| formula | functional | dens. [g/cm³] |
|---|---|---|
| non-crystalline Se$_{0.74}$As$_{0.13}$Ge$_{0.13}$ | an ML model of a learned potential | 4.05 |